A fitted model's guesses for known or invented materials (not simulated directly)

* interface between Hf3Ru and a-HfO2, interfacial oxygen 7 nm⁻²: ML-DFT-r2SCAN (remark: a learned potential made the glass; this method failed a lab check) effective work function of the metal on the dielectric 3.52 eV
* interface between crystalline Mo3Hf and a-ZrO2: ML-DFT-r2SCAN (remark: a learned potential made the glass; this method failed a lab check) effective work function of the metal on the dielectric 3.77 eV
* interface between V3Sc and a-HfO2: ML-DFT-r2SCAN (remark: a learned potential made the glass; this method failed a lab check) effective work function of the metal on the dielectric 3.44 eV
* crystalline Ir3Zn on amorphous ZrO2 with 4.5 O/nm² between them: ML-DFT-r2SCAN (remark: a learned potential made the glass; this method failed a lab check) effective work function of the metal on the dielectric 5.35 eV
* interface between AlSr and a-Al2O3: ML-DFT-r2SCAN (remark: a learned potential made the glass; this method failed a lab check) effective work function of the metal on the dielectric 3.27 eV
* largely disordered LuCu on amorphous ZrO2 with 4.5 O/nm² between them: ML-DFT-r2SCAN (remark: a learned potential made the glass; this method failed a lab check) effective work function of the metal on the dielectric 3.47 eV
* interface between Hf3Ag and a-ZrO2, interfacial oxygen 2 nm⁻²: ML-DFT-r2SCAN (remark: a learned potential made the glass; this method failed a lab check) effective work function of the metal on the dielectric 3.61 eV
* interface between Re3Zr and a-ZrO2, interfacial oxygen 2 nm⁻²: ML-DFT-r2SCAN (remark: a learned potential made the glass; this method failed a lab check) effective work function of the metal on the dielectric 3.92 eV
* interface between largely disordered LuPt and a-HfO2, interfacial oxygen 2 nm⁻²: ML-DFT-r2SCAN (remark: a learned potential made the glass; this method failed a lab check) effective work function of the metal on the dielectric 3.56 eV
* interface between LaCd and a-HfO2: ML-DFT-r2SCAN (remark: a learned potential made the glass; this method failed a lab check) effective work function of the metal on the dielectric 3.31 eV
* Os3Hf on amorphous Al2O3 with 2 O/nm² between them: ML-DFT-r2SCAN (remark: a learned potential made the glass; this method failed a lab check) effective work function of the metal on the dielectric 4.33 eV
* interface between crystalline Mg3AlC4 and a-Al2O3: ML-DFT-r2SCAN (remark: a learned potential made the glass; this method failed a lab check) effective work function of the metal on the dielectric 3.37 eV
* interface between Ti3Hf and a-HfO2, interfacial oxygen 4.5 nm⁻²: ML-DFT-r2SCAN (remark: a learned potential made the glass; this method failed a lab check) effective work function of the metal on the dielectric 3.57 eV
* interface between RePb and a-SiO2: ML-DFT-r2SCAN (remark: a learned potential made the glass; this method failed a lab check) effective work function of the metal on the dielectric 3.94 eV
* interface between crystalline WRhN2 and a-HfSiO4: ML-DFT-r2SCAN (remark: a learned potential made the glass; this method failed a lab check) effective work function of the metal on the dielectric 4.88 eV
* interface between crystalline TiZrC2 and a-ZrO2, interfacial oxygen 7 nm⁻²: ML-DFT-r2SCAN (remark: a learned potential made the glass; this method failed a lab check) effective work function of the metal on the dielectric 3.71 eV
* interface between crystalline ReTa and a-ZrO2, interfacial oxygen 7 nm⁻²: ML-DFT-r2SCAN (remark: a learned potential made the glass; this method failed a lab check) effective work function of the metal on the dielectric 4.10 eV
* interface between YFe and a-HfO2: ML-DFT-r2SCAN (remark: a learned potential made the glass; this method failed a lab check) effective work function of the metal on the dielectric 3.28 eV
* Ta3Os on amorphous Al2O3: ML-DFT-r2SCAN (remark: a learned potential made the glass; this method failed a lab check) effective work function of the metal on the dielectric 3.90 eV
* interface between Sr3Sc and a-HfO2, interfacial oxygen 4.5 nm⁻²: ML-DFT-r2SCAN (remark: a learned potential made the glass; this method failed a lab check) effective work function of the metal on the dielectric 3.27 eV
* interface between V3Y and a-SiO2: ML-DFT-r2SCAN (remark: a learned potential made the glass; this method failed a lab check) effective work function of the metal on the dielectric 3.22 eV
* GaIn on amorphous Al2O3: ML-DFT-r2SCAN (remark: a learned potential made the glass; this method failed a lab check) effective work function of the metal on the dielectric 3.94 eV
* crystalline Rh on amorphous Al2O3 with 7 O/nm² between them: ML-DFT-r2SCAN (remark: a learned potential made the glass; this method failed a lab check) effective work function of the metal on the dielectric 6.41 eV
* interface between LuAl and a-SiO2: ML-DFT-r2SCAN (remark: a learned potential made the glass; this method failed a lab check) effective work function of the metal on the dielectric 3.45 eV
* crystalline Be3Nb on amorphous ZrO2 with 4.5 O/nm² between them: ML-DFT-r2SCAN (remark: a learned potential made the glass; this method failed a lab check) effective work function of the metal on the dielectric 3.74 eV
* interface between HfPt and a-HfO2, interfacial oxygen 2 nm⁻²: ML-DFT-r2SCAN (remark: a learned potential made the glass; this method failed a lab check) effective work function of the metal on the dielectric 3.69 eV
* interface between Ru3Tl and a-HfO2, interfacial oxygen 2 nm⁻²: ML-DFT-r2SCAN (remark: a learned potential made the glass; this method failed a lab check) effective work function of the metal on the dielectric 4.68 eV
* interface between Cd3Pt and a-SiO2: ML-DFT-r2SCAN (remark: a learned potential made the glass; this method failed a lab check) effective work function of the metal on the dielectric 3.78 eV
* crystalline W3TiN4 on amorphous Al2O3 with 7 O/nm² between them: ML-DFT-r2SCAN (remark: a learned potential made the glass; this method failed a lab check) effective work function of the metal on the dielectric 5.68 eV
* interface between TcZr and a-Al2O3: ML-DFT-r2SCAN (remark: a learned potential made the glass; this method failed a lab check) effective work function of the metal on the dielectric 3.74 eV
* interface between crystalline Zr3NbC4 and a-HfO2, interfacial oxygen 2 nm⁻²: ML-DFT-r2SCAN (remark: a learned potential made the glass; this method failed a lab check) effective work function of the metal on the dielectric 3.63 eV
* interface between crystalline TiWC2 and a-HfO2, interfacial oxygen 7 nm⁻²: ML-DFT-r2SCAN (remark: a learned potential made the glass; this method failed a lab check) effective work function of the metal on the dielectric 4.25 eV